Surrogate-model predictions for possibly hypothetical materials:

* Th₇Hf₃P₄O₃₀ (P2₁): ML-r2SCAN+rVV10 bulk elastic modulus 153 GPa
* PtPb₄ contact on c-BN(001): ML-r2SCAN with HSE06 band edges (remark: this method failed a lab check) electron Schottky barrier 3.07 eV